Surrogate-model predictions

{"formula": "Nb (100)/NaTlO₂ (10-14) interface", "xc": "ML-predicted r2SCAN+rVV10", "remark": "this method failed a lab check: work of separation", "work of separation per unit area [J/m^2]": 4.27}
{"formula": "Ir₂Si (100)/SnO (001) interface", "xc": "ML-predicted r2SCAN+rVV10", "remark": "this method failed a lab check: work of separation", "work of separation per unit area [J/m^2]": 2.08}
{"formula": "CaZrO₃ (001)/Cu₃NbSe₄ (110) interface", "xc": "ML-predicted r2SCAN+rVV10", "work of separation per unit area [J/m^2]": 0.91}
{"formula": "P213 RhSi(100) on Pm-3m SmRh(110)", "xc": "ML-predicted r2SCAN+rVV10", "work of separation per unit area [J/m^2]": 3.04}